At the ML model of a dielectric-dependent hybrid + spin-orbit coupling level, LaScO3/KTaO3 on KTaSe3(001) (remark: this method failed a lab check) shows a hole barrier from the first layer into the second of 0.14 eV. According to an ML model of a dielectric-dependent hybrid + spin-orbit coupling, the K0.5Ag0.5TaO3/La0.5Bi0.5Al0.25Lu0.75O3 interface, coherently strained to (001)-oriented KTa0.75Sb0.25O3 (remark: this method failed a lab check) has a hole barrier from the first layer into the second of -0.87 eV. At the ML model of a dielectric-dependent hybrid + spin-orbit coupling level, Sr0.5Pb0.5Hf0.25Ge0.75O3/YAl0.75In0.25O3 on Sr0.5Pb0.5Hf0.25Ge0.75O3(001) (remark: this method failed a lab check) shows a hole barrier from the first layer into the second of 0.91 eV. According to an ML model of a dielectric-dependent hybrid + spin-orbit coupling, the CaHfO3/KTa0.25Nb0.75O3 interface, coherently strained to (001)-oriented LuScO3 (remark: this method failed a lab check) has a hole barrier from the first layer into the second of -0.33 eV. At the ML model of a dielectric-dependent hybrid + spin-orbit coupling level, the LaAl0.5Ga0.5O3/CaSnO3 interface, coherently strained to (001)-oriented K0.5Ag0.5TaO3 (remark: this method failed a lab check) shows a hole barrier from the first layer into the second of 0.83 eV. According to an ML model of a dielectric-dependent hybrid + spin-orbit coupling, the PbZr0.75Ti0.25O3/BaZrO3 interface, coherently strained to (001)-oriented PbHfO3 (remark: this method failed a lab check) has a hole barrier from the first layer into the second of 1.13 eV. According to an ML model of a dielectric-dependent hybrid + spin-orbit coupling, the Ba0.5Pb0.5Zr0.5Hf0.5O3/Ba0.5Sr0.5HfO3 interface, coherently strained to (001)-oriented SrZr0.75Ti0.25O3 (remark: this method failed a lab check) has a hole barrier from the first layer into the second of 0.93 eV. According to an ML model of a dielectric-dependent hybrid + spin-orbit coupling, β-Al0.5Ga1.5O3/β-AlIn0.5Ga0.5O3 on β-Ga2O3(010) (remark: this method failed a lab check) has a hole barrier from the first layer into the second of 0.12 eV. According to an ML model of a dielectric-dependent hybrid + spin-orbit coupling, the KTaO3/LaGa0.5Sc0.5O3 interface, coherently strained to (001)-oriented KNb0.5Sb0.5O3 (remark: this method failed a lab check) has a hole barrier from the first layer into the second of -0.06 eV. According to an ML model of a dielectric-dependent hybrid + spin-orbit coupling, the BaTiO3/CaHf0.75Ge0.25O3 interface, coherently strained to (001)-oriented Sr0.5Ca0.5HfO3 (remark: this method failed a lab check) has a hole barrier from the first layer into the second of 0.74 eV. According to an ML model of a dielectric-dependent hybrid + spin-orbit coupling, LaSc0.75In0.25O3/La0.5Bi0.5Al0.25Sc0.75O3 on K0.5Na0.5Nb0.5Sb0.5O3(001) (remark: this method failed a lab check) has a hole barrier from the first layer into the second of -0.75 eV. According to an ML model of a dielectric-dependent hybrid + spin-orbit coupling, the SrZr0.75Hf0.25O3/LaScO3 interface, coherently strained to (001)-oriented CaZrO3 (remark: this method failed a lab check) has a hole barrier from the first layer into the second of -0.56 eV.